Rough figures, taken from calculations and perturbed at random

## 3C-SiC [F-43m], N on C's site next to a vacancy of Si
approximate HSE06 results
remark: v_Si can rearrange into a lower defect
binding energy (positive if they attract) (Fermi level at mid-gap): 1.71 eV